Estimated by a model fitted to DFT

Within estimated r²SCAN+rVV10, tetragonal SrMoO4 (001) on top of tetragonal BiOF (001) is found to have a separation work of 0.76 J/m2. tetragonal Nb4N5 (001) on top of cubic Ag2O (100) was studied in estimated r²SCAN+rVV10 (remark: this method failed a lab check: work of separation), where its separation work equals 3.29 J/m2. the interface between Cu3Au (111) and zircon-type ZrSiO4 (101) was studied in estimated r²SCAN+rVV10 (remark: this method failed a lab check: a work of adhesion's change between two substrates), where its ideal work of separation (W_sep) equals 1.05 J/m2. Within estimated r²SCAN+rVV10, hexagonal AlB2 (10-12) on top of hexagonal Hf (10-10) is found to have a separation work of 4.26 J/m2. Within estimated r²SCAN+rVV10, hexagonal LaGa2 (0001) on top of α2-Ti3Al (10-10) is found to have a separation work of 3.39 J/m2. rock-salt TbAs (100) on top of tetragonal Pd4Se (110) was studied in estimated r²SCAN+rVV10, where its separation work equals 2.4 J/m2. Within estimated r²SCAN+rVV10, Fm-3m Ag(110) on F-43m AlAs(111)A (remark: this method failed a lab check: work of separation) is found to have a separation work of 1.25 J/m2. Within estimated r²SCAN+rVV10, cubic HfRu (100) on top of rhombohedral NaRhO2 (10-14) (remark: this method failed a lab check: work of separation) is found to have a separation work of 4.66 J/m2.